Compound; Symmetry; Case; Theory; Remark; (0/-) thermodynamic transition level above the valence band edge [eV]
RbNbGa4O9; Cmcm; Vac_O center; ML-HSE06; further charges may be stable; 4.36
SiO2; C2221; Al on Si's site; ML-HSE06; further charges may be stable; 1.48
zinc selenogallate; I-4; Cr_Zn center; ML-r2SCAN with HSE06 band edges; further charges may be stable; 1.97
ordered Bi2Se0.5S2.5; P21/m; N_S center; ML-DD-RSH-CAM; further charges may be stable; 0.32